Estimated by a model fitted to DFT

| crystal | space group | system | method | result |
|---|---|---|---|---|
| 4H-SiC | - | titanium on the silicon site paired with titanium on the silicon site | surrogate HSE06 hybrid DFT | association energy (neutral pair from neutral constituents, > 0 is attractive) 0.11 eV |
| w-AlN | - | zinc on the aluminum site paired with a vanadium interstitial defect | estimated HSE06 hybrid DFT | association energy (Zn<sub>Al</sub> (q = -1) + vanadium<sub>i</sub> (q = +2) → (Zn<sub>Al</sub>–vanadium<sub>i</sub>) (q = +1), > 0 is attractive) 1.57 eV |
| monoclinic HfO2 | P21/c | Ag on Hf's site next to In on Hf's site | surrogate HSE06 hybrid DFT | association energy (Ag<sub>Hf</sub> (q = +1) + In<sub>Hf</sub> (q = 0) → (Ag<sub>Hf</sub>–In<sub>Hf</sub>) (q = +1), > 0 is attractive) 0.65 eV |
| monoclinic ZrO<sub>2</sub> | P2<sub>1</sub>/c | chlorine on the oxygen site paired with hafnium on the zirconium site | ML-predicted HSE06 hybrid DFT | association energy (neutral pair from neutral constituents, > 0 is attractive) 0.09 eV |
| cubic BN | F-43m | manganese on the boron site paired with a hydrogen interstitial defect | ML-predicted HSE06 hybrid DFT | association energy (Mn<sub>B</sub> (q = -1) + H<sub>i</sub> (q = 0) → (Mn<sub>B</sub>–H<sub>i</sub>) (q = -1), > 0 is attractive) 1.58 eV |
| alpha-GaN | - | arsenic on the nitrogen site paired with a fluorine interstitial defect | surrogate HSE06 hybrid DFT | association energy (E<sub>F</sub> = E<sub>v</sub> + E<sub>g</sub>/2, > 0 is attractive) 0.16 eV |
| β-Ga<sub>2</sub>O<sub>3</sub> | C2/m | silicon on the oxygen site paired with titanium on the gallium site | estimated HSE06 hybrid DFT | association energy (Si<sub>O</sub> (q = +5) + Ti<sub>Ga</sub> (q = +1) → (Si<sub>O</sub>–Ti<sub>Ga</sub>) (q = +6), > 0 is attractive) -1.19 eV |
| α-Al<sub>2</sub>O<sub>3</sub> | - | silver on the aluminum site paired with magnesium on the aluminum site | ML-HSE06 hybrid DFT | association energy (Ag<sub>Al</sub> (q = 0) + Mg<sub>Al</sub> (q = 0) → (Ag<sub>Al</sub>–Mg<sub>Al</sub>) (q = 0), > 0 is attractive) 0.63 eV |
| tetragonal ZrSiO<sub>4</sub> | I4<sub>1</sub>/amd | silver on the silicon site paired with aluminum on the silicon site | ML-HSE06 hybrid DFT | association energy (Ag<sub>Si</sub> (q = -3) + Al<sub>Si</sub> (q = -1) → (Ag<sub>Si</sub>–Al<sub>Si</sub>) (q = -4), > 0 is attractive) -0.85 eV |
| α-quartz GeO2 | P3121 | Al on Ge's site next to Zn on Ge's site | estimated HSE06 hybrid DFT | association energy (Al<sub>Ge</sub> (q = 0) + Zn<sub>Ge</sub> (q = 0) → (Al<sub>Ge</sub>–Zn<sub>Ge</sub>) (q = 0), > 0 is attractive) 1.07 eV |
| diamond cubic Si | Fd-3m | magnesium substitutional paired with a nitrogen substitutional | ML-HSE06 hybrid DFT | association energy (Mg<sub>Si</sub> (q = 0) + N<sub>Si</sub> (q = +1) → (Mg<sub>Si</sub>–N<sub>Si</sub>) (q = +1), > 0 is attractive) 2.08 eV |
| alpha-quartz SiO<sub>2</sub> | - | strontium on the silicon site paired with a silicon vacancy | surrogate HSE06 hybrid DFT | association energy (Sr<sub>Si</sub> (q = -2) + V<sub>Si</sub> (q = -2) → (Sr<sub>Si</sub>–V<sub>Si</sub>) (q = -4), > 0 is attractive) 0.32 eV |